Properties predicted by machine learning for possibly hypothetical materials (not simulated directly).

Calculations on the (100) surface of Cs2SnGe (I-4c2) with ML-r2SCAN yield a surface energy of 0.20 J/m2.
With ML-r2SCAN, we obtain for Al20CaTi2 (Fd-3m, No. 227) a shear modulus of 61 GPa.
With ML-r2SCAN+rVV10, we obtain for Pt(111) on Mo2N(101) (anti-anatase structure) (remark: this method failed a lab check) a work of separation of 3.79 J/m².
With ML-r2SCAN, we obtain for AgGaSe5Zn3 (P1, No. 1) an electronic permittivity of 6.89.
With ML-r2SCAN, we obtain for Ca6HfNb2Ag5Ge3 (P4/mbm) a shear modulus of 31.7 GPa.
Calculations on the In0.875Al0.125As0.625P0.375/ZnS1−xTex (x = 0.75) interface (substrate: InP(001)) with ML-HSE06 with spin–orbit coupling (remark: this method failed a lab check) yield a hole barrier from the first layer into the second of 0.01 eV.
With ML-r2SCAN+D3, we obtain for melt-quenched amorphous Te0.37As0.33Se0.24Si0.06 (remark: a learned potential made the glass) a formation energy of 0.02 eV/atom.
With ML-r2SCAN with HSE06's shift, we obtain for melt-quenched amorphous Al0.42Mg0.38Si0.2Ox (remark: a learned potential made the glass; this method failed a lab check) a predicted Tauc gap of 5.39 eV.
Calculations on Pd on Al's site in Al2GeTe (I-42d) with an ML model of the study of a defect (r2SCAN+rVV10, against HSE06's band edges) (remark: further charges may be stable) yield a defect's formation energy in mid-gap, under the growth that favours it of 3.04 eV.
With ML-r2SCAN, we obtain for amorphous Ga41Ir50Pt9 (remark: a learned potential made the glass) a formation energy of -0.24 eV/atom.
With ML-r2SCAN, we obtain for Ca6Ge15Nb2Zn3 (P21/m, No. 11) a plasma energy in r2SCAN of 2.34 eV.
With ML-r2SCAN+rVV10 with HSE06 band edges, we obtain for ZnTiO3 (10−14) with a TiAl (101) overlayer an electron barrier of 0.94 eV.